{"compound": "Nb2AlC on BP(110)", "method": "ML-r2SCAN with HSE06 band edges", "remark": "this method failed a lab check", "electron injection barrier [eV]": 1.20}
{"compound": "Sn (100)/In₂O₃ (110) (bixbyite structure)", "method": "ML-r2SCAN+rVV10", "remark": "this method failed a lab check", "work of separation [J m⁻²]": 1.07}
{"compound": "Nb(110) on BaF2(111) (fluorite structure)", "method": "ML-r2SCAN+rVV10 with HSE06 band edges", "electron injection barrier [eV]": 2.29}
{"compound": "LaMn6Sn2Ge4", "space_group": "P6/mmm", "system": "(20-21) surface", "method": "ML-r2SCAN meta-GGA", "surface energy σ [J m⁻²]": 0.99}
{"compound": "amorphous Na29P20Se42Te9", "method": "ML-r2SCAN with HSE06's shift", "remark": "a learned potential made the glass; this method failed a lab check", "predicted Tauc optical gap [eV]": 1.86}
{"compound": "WBi₃O₇", "space_group": "No. 5", "method": "ML-r2SCAN meta-GGA", "static k value": 52.9}
{"compound": "Ba2NiRh6", "space_group": "P-3m1", "method": "ML-r2SCAN meta-GGA", "intraband plasma frequency [eV]": 3.19}
{"compound": "Al₃Sc (111)/C-terminated Ti₃AlC (111) (antiperovskite type)", "method": "ML-r2SCAN+rVV10", "remark": "this method failed a lab check", "work of separation [J m⁻²]": 3.43}
{"compound": "amorphous Ta79Te21 oxide", "method": "ML-r2SCAN with HSE06's shift", "remark": "a learned potential made the glass; this method failed a lab check", "predicted Tauc optical gap [eV]": 4.33}
{"compound": "Al₄GaTa₂Ge", "space_group": "No. 65", "system": "(0 0 1) slab", "method": "ML-GGA-PBEsol", "surface energy σ [J m⁻²]": 1.68}
{"compound": "AlAg₂LaS₄", "space_group": "No. 23", "method": "ML-HSE06 hybrid DFT", "predicted electronic band gap [eV]": 1.17}
{"compound": "ScPdSe", "space_group": "F-43m", "method": "ML-r2SCAN meta-GGA", "bulk elastic modulus [GPa]": 100}
{"compound": "Cu₂GeSe₃ (010) [Cc]/Cu₂ZnSnS₄ (100) [I-4] heterojunction", "method": "ML-r2SCAN+rVV10 with HSE06 band edges", "valence-band offset (film minus the substrate) [eV]": 0.52}
{"compound": "SnZnAs₂", "space_group": "No. 122", "system": "As_Sn, at the chemical potential limit most favorable to the defect", "method": "ML-r2SCAN with HSE06 band edges", "remark": "further charges may be stable", "formation energy for E_F in the middle of the band gap [eV]": 0.79}
{"compound": "C18H33N3O5", "space_group": "P1", "system": "O vacancy", "method": "ML-r2SCAN with HSE06 band edges", "remark": "further charges may be stable", "(0/+) thermodynamic transition level above the valence band edge [eV]": 1.55}
{"compound": "non-crystalline (MgO)₀.₄₇₅(SiO₂)₀.₄₂(La₂O₃)₀.₀₅(Al₂O₃)₀.₀₅₅", "method": "ML-r2SCAN meta-GGA", "remark": "a learned potential made the glass", "E_form [eV/atom]": -3.05}
{"compound": "PtB₂", "space_group": "No. 12", "method": "ML-r2SCAN meta-GGA", "shear modulus μ [GPa]": 81}
{"compound": "Cu₇Mn", "space_group": "No. 225", "method": "ML-r2SCAN meta-GGA", "remark": "without LO-TO splitting", "maximum zone-center phonon frequency (no LO-TO splitting) [cm⁻¹]": 266}
{"compound": "ML InSe on a CoSi₂ (110) electrode", "method": "ML-r2SCAN+rVV10 with HSE06 band edges", "remark": "this method failed a lab check", "electron injection barrier [eV]": 0.51}
{"compound": "MoLaN₄", "space_group": "No. 15", "system": "(0 1 0) slab, from the bulk band edges", "method": "ML-r2SCAN+U", "E_vac − E_VBM [eV]": 3.99}
{"compound": "Pt₄PdAl₂Sc₄Mg", "space_group": "No. 1", "method": "ML-r2SCAN meta-GGA", "E_f [eV/atom]": -1.11}
{"compound": "Pa₄RbFr₃As₈O₂₄", "space_group": "No. 148", "method": "ML-r2SCAN meta-GGA", "static k value": 10.9}
{"compound": "beta-BiKS₂", "method": "ML-G0W0 with spin-orbit coupling", "predicted electronic band gap [eV]": 2.00}
{"compound": "SiO₂", "space_group": "No. 60", "system": "(0 0 1) slab, from the bulk band edges", "method": "ML-HSE06 hybrid DFT", "E_vac − E_VBM [eV]": 10.00}